Estimated by a model fitted to DFT

{"compound": "zircon-type ZrSiO4", "space_group": "I4_1/amd, no. 141", "system": "migration of the arsenic interstitial, charge state +1", "method": "ML-DFT (r2SCAN)", "migration barrier [eV]": 0.48}
{"compound": "zinc telluride", "system": "migration of the helium interstitial, charge state +2", "method": "ML-predicted DFT (r2SCAN)", "migration barrier [eV]": 0.7}
{"compound": "TaC", "space_group": "Fm-3m", "system": "As migration by the vacancy mechanism, rock-salt, on C's site, paired with a vacancy of C", "method": "ML-predicted DFT (r2SCAN)", "migration barrier [eV]": 4.37}
{"compound": "La2O3", "space_group": "P-3m1", "system": "C migration by the interstitial mechanism, hexagonal, charge 0", "method": "ML-predicted DFT (r2SCAN)", "migration barrier [eV]": 1.69}
{"compound": "4H-silicon carbide", "space_group": "P6_3mc, no. 186", "system": "vacancy-assisted diffusion of substitutional nitrogen on silicon sites, charge state -1", "method": "ML-estimated hybrid DFT (HSE06)", "migration barrier [eV]": 6.78}
{"compound": "α-quartz silicon dioxide", "space_group": "P3_221, no. 154", "system": "migration of the gallium interstitial, charge state +3", "method": "ML-estimated DFT (r2SCAN)", "migration barrier [eV]": 0.19}
{"compound": "zinc-blende boron arsenide", "space_group": "F-43m, no. 216", "system": "migration of the vanadium interstitial, charge state -1", "method": "surrogate hybrid DFT (HSE06)", "migration barrier [eV]": 2.35}
{"compound": "Co", "space_group": "P63/mmc", "system": "N migration by the interstitial mechanism, hcp", "method": "estimated DFT (r2SCAN)", "migration barrier [eV]": 1.09}
{"compound": "monoclinic hafnium dioxide", "space_group": "P2_1/c, no. 14", "system": "migration of the aluminum interstitial, charge state +1", "method": "ML-DFT (r2SCAN)", "migration barrier [eV]": 2.59}
{"compound": "bixbyite scandium(III) oxide", "space_group": "Ia-3, no. 206", "system": "vacancy-assisted diffusion of substitutional selenium on oxygen sites, charge state -2", "method": "ML-estimated DFT (r2SCAN)", "migration barrier [eV]": 3.44}
{"compound": "rock-salt zirconium mononitride", "space_group": "Fm-3m, no. 225", "system": "vacancy-assisted diffusion of substitutional niobium on nitrogen sites", "method": "ML-predicted DFT (r2SCAN)", "migration barrier [eV]": 3.9}
{"compound": "tetragonal zirconium oxide", "space_group": "P4_2/nmc, no. 137", "system": "migration of the titanium interstitial, charge state +2", "method": "ML-hybrid DFT (HSE06)", "migration barrier [eV]": 2.25}
{"compound": "bulk 2H-tungsten disulphide", "space_group": "P6_3/mmc, no. 194", "system": "migration of the gallium interstitial, charge state +3", "method": "estimated DFT (r2SCAN)", "migration barrier [eV]": 1.15}
{"compound": "ordered ferroelectric Hf0.5Zr0.5O2", "space_group": "Pc, no. 7", "system": "migration of the silicon interstitial, charge state 0", "method": "ML-estimated DFT (r2SCAN)", "migration barrier [eV]": 1.26}
{"compound": "garnet Y3Al5O12", "space_group": "Ia-3d, no. 230", "system": "migration of the tin interstitial, charge state 0", "method": "estimated hybrid DFT (HSE06)", "migration barrier [eV]": 0.7}
{"compound": "aluminum arsenide", "system": "migration of the gallium interstitial, charge state +1", "method": "estimated hybrid DFT (HSE06)", "migration barrier [eV]": 1.18}
{"compound": "cadmium telluride", "system": "migration of the sulfur interstitial, charge state +2", "method": "surrogate hybrid DFT (HSE06)", "migration barrier [eV]": 1}
{"compound": "gallium(III) arsenide", "system": "migration of the vanadium interstitial, charge state 0", "method": "ML-estimated DFT (r2SCAN)", "migration barrier [eV]": 1.15}
{"compound": "rutile stannic oxide", "space_group": "P4_2/mnm, no. 136", "system": "migration of the hydrogen interstitial, charge state -1", "method": "ML-estimated DFT (r2SCAN)", "migration barrier [eV]": 0.68}
{"compound": "niobium metal", "system": "vacancy-assisted diffusion of substitutional germanium on niobium sites", "method": "estimated DFT (r2SCAN)", "migration barrier [eV]": 1}
{"compound": "rhombohedral lithium tantalate", "space_group": "R3c, no. 161", "system": "migration of the antimony interstitial, charge state +5", "method": "surrogate DFT (r2SCAN)", "migration barrier [eV]": 3.53}
{"compound": "WC-type tantalum mononitride", "space_group": "P-6m2, no. 187", "system": "vacancy-assisted diffusion of substitutional palladium on nitrogen sites", "method": "ML-predicted DFT (r2SCAN)", "migration barrier [eV]": 4.9}
{"compound": "HfSiO4", "space_group": "I41/amd", "system": "N migration by the interstitial mechanism, zircon-type, charge -1", "method": "estimated hybrid DFT (HSE06)", "migration barrier [eV]": 1.35}
{"compound": "Si3N4", "space_group": "P63/m", "system": "Hf migration by the interstitial mechanism, β-phase, charge +4", "method": "estimated hybrid DFT (HSE06)", "migration barrier [eV]": 0.81}